At the ML-HSE06 level, tetragonal Zn5In2Te8 (I-4m2, #119) shows a cell volume per atom of 31.4 A^3/atom.
According to ML-r2SCAN, orthorhombic SrYCuSe3 (Cmcm, #63) has an estimated E_g (direct) of 1.57 eV.
According to ML-r2SCAN, rhombohedral Ti2Ir3Sc2 (R-3m, #166) has an absorptive part of the interband relative permittivity at 2 eV of 21.3.
According to ML-r2SCAN, filled skutterudite NdOs4As12 has a volume-normalized absorption cross section of a small nanosphere in water (400–700 nm) of 5.91 μm²/μm³.
According to ML-r2SCAN, tetragonal TiNbGa2 (P4/mmm, #123) has an absorptive part of the interband relative permittivity at 0.75 eV of 34.4.
According to ML-r2SCAN, monoclinic YMo2B2 (C2/c, #15) has an absorptive part of the interband relative permittivity at 1 eV of 31.5.
According to ML-r2SCAN+U, Cs31Ti8O31 (P1) has an estimated E_g (direct) of 0.86 eV.
According to ML-r2SCAN+rVV10, trigonal K3Cu3Te2 (P-3m1, #164) has a ρ_calc of 3.73 g/cm³.